Estimates from a network trained on simulations for possibly hypothetical materials (not simulated directly)

Crystal & Space group & Theory & Density ρ [g/cm^3] \\
\hline
MgPt6Ge & P4/mmm & ML-DFT-r2SCAN & 18 \\
LaRhPdAs2 & P4/nmm & ML-DFT-r2SCAN & 8.7 \\
Na3AuZn & Aea2 & ML-DFT-r2SCAN & 4.4 \\
Ca16Sb31AsO64 & Cm & ML-r2SCAN+rVV10 & 5.1 \\